Surrogate-model predictions

At the ML-estimated r2SCAN level, Pd diffusing interstitially in cubic carbon (C) [No. 227] (diamond-cubic, q = +2) shows a migration barrier of 2.71 eV.

According to ML-estimated r2SCAN, Ni diffusing interstitially in monoclinic zirconia (ZrO2) [No. 14] (monoclinic, q = +3) has a migration barrier of 3.32 eV.